In place of calculations or measurements, all entries below give a machine-learned model's estimate of what the named method would yield. Some random noise has been added.

Result for a single carbon atom replacing Ge at the junction of Y$_{3}$Si$_{5}$ and Ge(110) (remark: an idealized interface), surrogate r2SCAN level, interfacial segregation energy (energy at the preferred interface site, taking the semiconductor interior as zero): about -1.28 eV.
At the surrogate r2SCAN level, the interfacial dopant segregation energy for tantalum at an interstitial site at the interface that Si(111) forms with CaGe$_{2}$ (remark: an idealized interface) is -0.1 eV.
With surrogate r2SCAN, the interface segregation energy for the Ni/SiGe(110) interface with the sulfur interstitial (remark: an idealized interface) is about -3.97 eV.
For reference, the surrogate r2SCAN segregation energy (negative when the best interface site is more stable than a site inside the semiconductor) for an interstitial chromium atom at the Si(111) face beneath a layer of HfRh (remark: an idealized interface) is about -2.01 eV.
Note on one tellurium atom in place of a host Si atom at the interface of Si(001) with an overlayer of Co (remark: an idealized interface): segregation energy (best interface site versus semiconductor bulk, negative values favour pile-up) with surrogate r2SCAN is -1.80 eV.
Within surrogate r2SCAN, the segregation energy for interstitial palladium in the interfacial region of VGe$_{2}$/Si(001) (remark: an idealized interface) comes to -1.89 eV.
Surrogate r2SCAN segregation energy (best interface site versus semiconductor bulk, negative values favour pile-up) for scandium at an interstitial site at the interface of ZrSi$_{2}$ on Ge(111) (remark: an idealized interface): -2.2 eV.
Result for the Cl_i defect where GdSi$_{2}$ (ThSi2 type) meets Si(001) (remark: an idealized interface), surrogate r2SCAN level, interface segregation energy: -5.8 eV.
What does surrogate r2SCAN give for the dopant segregation energy of a single nitrogen atom replacing Si in the interfacial region of Mg/Si(001) (remark: an idealized interface)? -3.1 eV.
The table lists the surrogate r2SCAN segregation energy (minimum dopant energy over interface sites minus its energy within the semiconductor) for the ruthenium interstitial at the interface of V$_{3}$Ge on Si(110) (remark: an idealized interface) as -2.68 eV.
Surrogate r2SCAN | one cobalt atom in an interstitial position at the interface that Ge(001) forms with amorphous TiZrO$_{4}$ (remark: an idealized interface; a learned potential made the glass) | best-site segregation energy | -0.9 eV
Evaluating the bulk-to-interface segregation energy for the Bi_Si substitutional defect at the SiGe(001) face beneath a layer of Gd (remark: an idealized interface) with surrogate r2SCAN gives -2.7 eV.
The solute segregation energy (energy with the dopant at its preferred interface site less that with it in the semiconductor) for TiB on Si(110) with one tin atom in place of a host Si atom at the interface (remark: an idealized interface), according to surrogate r2SCAN, is -0.06 eV.
For tellurium substituting for Si in the interfacial region of Ta$_{5}$Si$_{3}$ (relaxed from COD 1528331)/SiGe(001) (remark: an idealized interface), we find the surrogate r2SCAN bulk-to-interface segregation energy to be -2.4 eV.
For arsenic on the Si sublattice sitting between the ErAs film and the SiGe(001) surface (remark: an idealized interface), the segregation energy (final minus initial energy as the dopant leaves the semiconductor interior for the best interface site) at the surrogate r2SCAN level of theory is -1.40 eV.
The surrogate r2SCAN energy of segregation (dopant at the optimal interface site minus dopant in the semiconductor) for one aluminum atom in an interstitial position at the junction of CoSi and SiGe(110) (remark: an idealized interface) is about -2.94 eV.
In this work, the dopant segregation energy (best interface site relative to the semiconductor interior, negative if the interface is preferred) for WIr (relaxed from COD 1523681) on SiGe(001) with a single selenium atom replacing Si at the interface (remark: an idealized interface) at the surrogate r2SCAN level is -2.67 eV.
Based on surrogate r2SCAN, the interface segregation energy for nitrogen on a host lattice site at the junction of Y$_{3}$Si$_{5}$ (AlB2 type with ordered vacancies) and Ge(110) (remark: an idealized interface) is estimated at -4.3 eV.
